{"formula": "Na6MnPdI2Cl8", "sg": "P-3", "xc": "ML-r²SCAN+U", "electron effective mass [mₑ]": 4.6}
{"formula": "K2PtSeS", "sg": "Imm2", "xc": "ML-r²SCAN", "electron effective mass [mₑ]": 0.71}
{"formula": "B4As3P", "sg": "Pmc2_1", "xc": "ML-r²SCAN", "electron effective mass [mₑ]": 0.36}
{"formula": "Cs3(TeO3)(OH)", "sg": "P21/m", "xc": "ML-r²SCAN+rVV10", "electron effective mass [mₑ]": 1.25}